Machine-learning estimates, not calculations

According to ML-predicted r²SCAN+rVV10, I4/mmm ZrH2(101) on Cmcm YGe(010) has a work per unit area to separate the interface into two free surfaces of 2 J/m^2.

At the ML-predicted r²SCAN+rVV10 level, P63/mmc Os(0001) on P4/nmm AcOBr(001) (remark: this method failed a lab check: work of separation) shows a work per unit area to separate the interface into two free surfaces of 0.37 J/m^2.

At the ML-predicted r²SCAN+rVV10 level, NbP(001) on top of Pm(0001) shows a work per unit area to separate the interface into two free surfaces of 3.3 J/m^2.

According to ML-predicted r²SCAN+rVV10, In(101) on top of PtCoO2(11-20) has a work per unit area to separate the interface into two free surfaces of 2.13 J/m^2.

According to ML-predicted r²SCAN+rVV10, LaS(100) on top of Na(110) has a work per unit area to separate the interface into two free surfaces of 0.4 J/m^2.

At the ML-predicted r²SCAN+rVV10 level, YCo5(11-21) on top of CuAl2(211) shows a work per unit area to separate the interface into two free surfaces of 3.7 J/m^2.

According to ML-predicted r²SCAN+rVV10, Pnma Cr3C2(001) on R-3m LaCuO2(11-20) (remark: this method failed a lab check: work of separation) has a work per unit area to separate the interface into two free surfaces of 1.33 J/m^2.

According to ML-predicted r²SCAN+rVV10, Nb(110) on top of Y2C3(110) has a work per unit area to separate the interface into two free surfaces of 3.14 J/m^2.